ML estimates for possibly hypothetical materials:

compound & symmetry & system & functional & remark & result \\
\hline
orthorhombic Zr$_5$BN$_4$ & Cmcm, #63 & V$_{\mathrm{N}}$[0] defect & ML-r²SCAN & - & change of the net moment by a vacancy -0.001 μB \\
triclinic Sm$_2$Gd$_3$BiS$_7$O$_3$(102) surface & P-1, #2 & from the bulk band edges & ML-HSE & 4f levels left out & electron affinity 3.93 eV \\